- glassy Al0.58Ta0.42O1.752N0.112: ML-HSE06 hybrid DFT (remark: a learned potential made the glass) estimated energy gap including band tails 4.4 eV
- glassy Si12As45Sb43: ML-r2SCAN+D3 (remark: a learned potential made the glass) estimated E_gap (excl. tail states) 1.2 eV
- amorphous Ge52Ta33Y15 oxide: ML-r2SCAN meta-GGA (remark: a learned potential made the glass) estimated energy gap including band tails 3.9 eV
- glassy Si9As40Se51: ML-r2SCAN+D3 (remark: a learned potential made the glass) estimated E_gap (excl. tail states) 1.8 eV
- amorphous Ge56Ta44 oxide: ML-HSE06 hybrid DFT (remark: a learned potential made the glass) estimated energy gap including band tails 4.8 eV
- amorphous Te57Y43 oxynitride with 7% N: ML-HSE06 hybrid DFT (remark: a learned potential made the glass) estimated energy gap including band tails 3.6 eV
- glassy 64.9SiO2·29.1Ta2O5·6.1Sc2O3: ML-r2SCAN meta-GGA (remark: a learned potential made the glass) estimated energy gap including band tails 3.9 eV
- glassy Ga45Se55: ML-r2SCAN+D3 (remark: a learned potential made the glass) estimated E_gap (excl. tail states) 2.1 eV
- glassy 67.5SiO2·20.5Al2O3·11.9Ta2O5: ML-HSE06 hybrid DFT (remark: a learned potential made the glass) estimated energy gap including band tails 5.0 eV
- amorphous Sr49Si38Al13 oxynitride with 32% N: ML-r2SCAN meta-GGA (remark: a learned potential made the glass) estimated energy gap including band tails 2.7 eV
- glassy Ge27Te40S33: ML-r2SCAN+D3 (remark: a learned potential made the glass) estimated E_gap (excl. tail states) 1.3 eV
- glassy Ge19Te26S55: ML-r2SCAN+D3 (remark: a learned potential made the glass) estimated E_gap (excl. tail states) 1.6 eV
- amorphous Si16As12S72: ML-HSE06 hybrid DFT (remark: a learned potential made the glass) estimated E_gap (excl. tail states) 3.3 eV
- glassy Si45Te55: ML-r2SCAN+D3 (remark: a learned potential made the glass) estimated E_gap (excl. tail states) 1.3 eV
- glassy Ta0.33Si0.27Mg0.25Al0.15O0.92N0.613: ML-r2SCAN meta-GGA (remark: a learned potential made the glass) estimated energy gap including band tails 2.7 eV
- glassy Ga6Ge39Se24S31: ML-r2SCAN+D3 (remark: a learned potential made the glass) estimated E_gap (excl. tail states) 1.8 eV